Ba2LaSbO6 [R-3], C on Sb's site / ML-r²SCAN with HSE06 band edges (remark: further charges may be stable) / (-/0) CTL above the VBM 1.71 eV
1L-PbI₂/NiTe₂ / ML-r²SCAN+rVV10 with HSE06 band edges (remark: this method failed a lab check) / electron barrier height 0.36 eV
amorphous Mg79Si13Ta8 oxide / ML-r²SCAN with HSE06's shift (remark: a learned potential made the glass; this method failed a lab check) / estimated optical band gap Eg from the Tauc plot 5.09 eV
LiTlBaSrMoO4(PO4)2 [P-3] / ML-r²SCAN+rVV10 / estimated bandgap energy 2.64 eV
Na₃YCl₆ [R3̄, no. 148] / ML-r²SCAN+U / estimated bandgap energy 5.75 eV
a-Ca₀.₉Zr₀.₁O₁.₁/4H-SiC / ML-r²SCAN with hybrid band edges (remark: a learned potential made the glass; this method failed a lab check) / electron tunneling barrier -0.54 eV
HfNiBi [F4̄3m, no. 216] / ML-vdW-DF3-opt2 / E_form -0.25 eV per atom
ZrNi/CdS(0001̄) / ML-r2SCAN meta-GGA / γ_int -1.04 J/m²